Estimates, from a fitted model

ML-estimated enthalpy of formation [eV per atom]:
Nd2V2Rh2O11, -2.50
DyV6, 0.04
CrCu3Te3, -0.21
CrGeCo2 (Fm-3m), -0.23
V3O, -1.10
Sr0.999La0.001F2.001, -4.23
Al2Mn2O7, -2.54
tetragonal Sn3Os2 (I4/mmm, #139), 0.02
Y0.96Gd0.04Zn2, -0.45
trigonal ordered Cs1.5Na0.5WO4 (P-3m1, #164), -2.34
Ga3Rh5, -0.56
Mn0.7Mo0.3B2, -0.33
Al4GeS8, -1.15
GePt3, -0.40
SrIn, -0.50
K(AgTe)2, -0.48
Cr2MnO8, -1.65
Zn2Sb, -0.04
TeGe2Cl2, -0.56
CaGe7N10, -0.34
RbTbF4, -3.97
KBe3F7, -3.52
rhombohedral Ga4C3 (R-3m, #166), 0.15
MgSiF6, -3.67
RbNbOBr4, -1.68
AgBO2, -1.70
Tl12Fe6O17, -1.16
Pr2Ti2GaSi10, -0.49
RuGe3, -0.20
CeSi3, -0.54
tetragonal W5In3 (I4/mcm, #140), 0.21
CaCd2, -0.32